{"formula": "amorphous Sr29In30S41", "xc": "ML-r²SCAN with HSE06's shift", "remark": "a learned potential made the glass; this method failed a lab check", "estimated Tauc gap [eV]": 1.8}
{"formula": "Mg2Rh2Sn", "sg": "C2/m", "xc": "ML-r²SCAN", "ω_p [eV]": 4.6}
{"formula": "trigonal NiVTeO6", "sg": "P312, no. 149", "xc": "ML-HSE06", "ε_∞": 4.8}
{"formula": "orthorhombic BaSrAc4O8", "sg": "Pmc21, no. 26", "xc": "ML-r²SCAN", "E_f [eV per atom]": -3.4}
{"formula": "(10-14) rhombohedral Sb2SSe2 surface", "sg": "R-3m, no. 166", "xc": "ML-r²SCAN+rVV10", "E_vac − E_VBM [eV]": 4.9}
{"formula": "diamond(110) with a Zr2Ga overlayer", "xc": "ML-r²SCAN", "interfacial energy γ [J/m^2]": 3.0}
{"formula": "(1 1 0) tetragonal SiWC2 surface", "sg": "P4/mmm, no. 123", "xc": "ML-PBEsol", "γ_surf [J/m^2]": 1.1}
{"formula": "(2 0 -1) monoclinic Ni4PdSe8 surface", "sg": "C2/m, no. 12", "xc": "ML-r²SCAN+rVV10", "work function [eV]": 5.2}